Every entry in this file is a machine-learned estimate of what the listed functional would return, not a calculated or measured result. Some random noise has been added.

Method: estimated r²SCAN+rVV10; property: interfacial work of separation; structure: the Ir(111)/TiN(110) (rock salt structure) boundary decorated with H at a coverage of 0.80 ML (remark: this method has passed no lab check, and failed one on pairs that react); value: about 2.0 J/m2.
Turning to Au(111) on TiSi2(001) (C49 structure) with H at 6.7 atoms per nm² where the two meet (remark: not checked against measurements), the estimated r²SCAN relaxed adhesion energy (work per area to split the interface, minimized over which surface keeps the impurity) amounts to about 1.26 J/m2.
Evaluating the interfacial work of separation for Al(001) on Al2O3(0001) (corundum structure) with 5.1e14 Cr atoms per square centimetre trapped beneath the film (remark: this method failed a lab check: a work of adhesion's change between two substrates) with estimated r²SCAN+rVV10 gives about 1.39 J/m2.
Estimated r²SCAN+rVV10 puts the relaxed work of separation (impurity left on the energetically preferred surface) for Cu(001) on CaF2(111) (fluorite structure) with 7.9 Mn atoms per square nanometre between them (remark: this method failed a lab check: a work of adhesion's change between two substrates) at 0.8 J/m2.
As for ZrO2(001) (tetragonal zirconia structure) covered first with 10.3 atoms of H per square nanometre and then with Pt(111) (remark: this method failed a lab check: a work of adhesion's change between two substrates), the relaxed film-substrate work of separation with estimated r²SCAN+rVV10 comes out at 0.68 J/m2.
With exchange and correlation described by estimated r²SCAN, the interfacial segregation energy (energy at the preferred interface site, taking the semiconductor interior as zero) for the Ge-on-Si substitution sitting between the Sc5Sn3 (relaxed from COD 8104090) film and the Si(001) surface (remark: an idealized interface) is 0.07 eV.
